Machine-learning estimates, not calculations

Pm-3m LaMg(110) on P63/mmc K3Sb(10-10) | ML-estimated r²SCAN+rVV10 (remark: this method failed a lab check: work of separation) | work of separation W_sep 0.55 J/m²